Every entry in this file is a machine-learned estimate of what the listed functional would return, not a calculated or measured result. Some random noise has been added.

Applied to substitutional Te on the Si site at the boundary between Si(111) and a film of Yb3Ge5 (remark: an idealized interface), ML-estimated r²SCAN gives the minimum segregation energy (interface minus semiconductor interior, at the most favourable site) as -1.36 eV.
Within the ML-estimated HSE approximation, the pairing energy for neutral pair from neutral constituents (energy cost of separating the pair) for the (Hf_i–La_Ge) defect complex in germanium (Ge) takes the value 2.2 eV.
In ML-estimated r²SCAN, the interface segregation energy (referenced to the dopant inside the semiconductor, negative if the best interface site attracts it) associated with the Te-on-Ge substitution at the boundary between Ge(001) and a film of a-Zr0.8Sc0.2O1.9 (remark: an idealized interface; a learned potential made the glass) is -1.8 eV.
In ML-estimated r²SCAN+rVV10, the relaxed work of separation associated with the Au(111)/TiO2-terminated SrTiO3(001) stack with Al at a dose of 1.2e15 cm^-2 between the layers (remark: this method failed a lab check: a work of adhesion's change between two substrates) is 1.5 J/m2.
With the ML-estimated HSE functional, the Eb (energy cost of separating the pair) for neutral pair from neutral constituents for As on B's site next to interstitial Fe in BN (F-43m) works out to 1.02 eV.
The ML-estimated HSE value of the binding energy Eb for neutral defects (isolated defects minus complex) for the Ba(La)–Vac(La) pair in rhombohedral lanthanum aluminum oxide is -1.06 eV.
If you need the vacancy-dopant cluster binding energy (amount by which the neutral cluster lies below all its isolated neutral parts) for the vacancy-centred BN3V cluster in diamond cubic Si, ML-estimated HSE gives 8.1 eV.
Density functional theory with ML-estimated HSE puts the binding energy Eb for neutral pair from neutral constituents (positive means attraction) for the ruthenium–molybdenum complex (Ru_i–Mo_Si) in Si at 1.84 eV.
In ML-estimated HSE, the complex binding energy (positive = bound) for neutral defects associated with interstitial F next to interstitial Mn in diamond cubic Si (Fd-3m) is 0.6 eV.
